Estimates from a network trained on simulations for possibly hypothetical materials (not simulated directly):

Compound & Symmetry & Functional & Effective LO phonon energy ħω_LO [meV] \\
\hline
AgMgGaSe3 & Cm & ML-r2SCAN+rVV10 and r2SCAN & 30.4 \\
Sb2O9S2 & P41212 & ML-r2SCAN & 45.7 \\
ScBaAgF6 & P-31c & ML-r2SCAN & 36.3 \\
LaBO4 & C2/c & ML-r2SCAN & 51.8 \\
BaSb & P-62m & ML-r2SCAN+rVV10 and r2SCAN & 14.8 \\
Sr2NbO4I & P21/c & ML-r2SCAN & 40.3 \\
TaK3Se4 & P4/mmm & ML-r2SCAN+rVV10 and r2SCAN & 16.1 \\
SrCs3P8 & P21/c & ML-r2SCAN & 13.0 \\
ZnCaTe2 & I-42d & ML-r2SCAN+rVV10 and r2SCAN & 23.4 \\
Zn4Cu2Ba9O14 & C2/m & ML-r2SCAN & 42.7 \\
Sc2Ag2Se3S & Cc & ML-r2SCAN & 30.4 \\
Zn4Te3S & P-43m & ML-r2SCAN & 29.3 \\